# Approximate values from a learned model for materials that may not exist (not calculations)

Calculations on C8H8O4Te [No. 41] with ML-r²SCAN+rVV10 shifted to the HSE06 gap yield a reciprocal dispersive power of 16.
Calculations on B18H20N4O6 [No. 2] with ML-r²SCAN+rVV10 shifted to the HSE06 gap yield a reciprocal dispersive power of 37.
With ML-r²SCAN shifted to the HSE06 gap, we obtain for Ba2CsF6K [No. 123] a reciprocal dispersive power of 85.
With ML-r²SCAN+rVV10 shifted to the HSE06 gap, we obtain for H11IN2Si3 [No. 14] a reciprocal dispersive power of 30.
Calculations on Hg2O6OsTe2 [No. 12] with ML-r²SCAN shifted to the HSE06 gap yield a reciprocal dispersive power of 8.
Calculations on MnO6SbSrY [No. 7] with ML-r²SCAN+U shifted to the HSE06 gap yield a reciprocal dispersive power of 36.
With ML-r²SCAN+rVV10 shifted to the HSE06 gap, we obtain for Cl2I24In6SeSi4 [No. 52] a reciprocal dispersive power of 9.
Calculations on Cr4Fe2O3Rb2S16Ti2 [No. 147] with ML-r²SCAN+U shifted to the HSE06 gap yield a reciprocal dispersive power of 5.4.
With ML-r²SCAN shifted to the HSE06 gap, we obtain for Cu2Sb4Se3Si2Te7 [No. 62] a reciprocal dispersive power of 6.0.
With ML-r²SCAN+rVV10 shifted to the HSE06 gap, we obtain for CH2N5Rb [No. 62] a reciprocal dispersive power of 40.
With ML-r²SCAN shifted to the HSE06 gap, we obtain for Bi10N2Np2O27Tl2 [No. 38] a reciprocal dispersive power of 19.
Calculations on Ag3Cl6Er [No. 14] with ML-r²SCAN+rVV10 shifted to the HSE06 gap yield a reciprocal dispersive power of 32.
Calculations on H8KN4P6Pd [No. 36] with ML-r²SCAN+rVV10 shifted to the HSE06 gap yield a reciprocal dispersive power of 9.
Calculations on As4Cs2O11 [No. 12] with ML-r²SCAN shifted to the HSE06 gap yield a reciprocal dispersive power of 49.
With ML-r²SCAN shifted to the HSE06 gap, we obtain for FNbO2 [No. 148] a reciprocal dispersive power of 21.
Calculations on C6H16GeI2In2 [P-1] with ML-r²SCAN+rVV10 shifted to the HSE06 gap yield a reciprocal dispersive power of 18.
With ML-r²SCAN shifted to the HSE06 gap, we obtain for FeO16SbTi6 [No. 64] a reciprocal dispersive power of 18.
With ML-r²SCAN shifted to the HSE06 gap, we obtain for Li3PbF7 [Cm] a reciprocal dispersive power of 45.
Calculations on AcBrF2 [No. 63] with ML-r²SCAN shifted to the HSE06 gap yield a reciprocal dispersive power of 46.
Calculations on C13H19ClO3 [No. 4] with ML-r²SCAN+rVV10 shifted to the HSE06 gap yield a reciprocal dispersive power of 42.
Calculations on Ba3SrBr8 [I4/mmm] with ML-r²SCAN+rVV10 shifted to the HSE06 gap yield a reciprocal dispersive power of 35.
Calculations on B3I3O13Sn10 [No. 9] with ML-r²SCAN shifted to the HSE06 gap yield a reciprocal dispersive power of 9.
With ML-r²SCAN+rVV10 shifted to the HSE06 gap, we obtain for Sr16H22N8O [C2] a reciprocal dispersive power of 16.
Calculations on laurionite (ClHOPb) with ML-r²SCAN shifted to the HSE06 gap yield a reciprocal dispersive power of 23.
Calculations on BaNbVO6 [P312] with ML-r²SCAN shifted to the HSE06 gap yield a reciprocal dispersive power of 15.
With ML-r²SCAN+rVV10 shifted to the HSE06 gap, we obtain for Cs6Dy21IS34 [No. 12] a reciprocal dispersive power of 15.
Calculations on K2O12PbU3 [No. 166] with ML-r²SCAN shifted to the HSE06 gap yield a reciprocal dispersive power of 16.
With ML-r²SCAN shifted to the HSE06 gap + SOC, we obtain for F8PoRa2 [No. 44] a reciprocal dispersive power of 41.
With ML-r²SCAN+rVV10 shifted to the HSE06 gap, we obtain for C11H12N2Hf4Se [No. 2] a reciprocal dispersive power of 12.
Calculations on C3H11IN2 [P21/c] with ML-r²SCAN+rVV10 shifted to the HSE06 gap yield a reciprocal dispersive power of 39.
Calculations on S4SnSr2 [No. 40] with ML-r²SCAN+rVV10 shifted to the HSE06 gap yield a reciprocal dispersive power of 16.
With ML-r²SCAN+rVV10 shifted to the HSE06 gap, we obtain for B2Cr2Na6S6Se3 [No. 14] a reciprocal dispersive power of 9.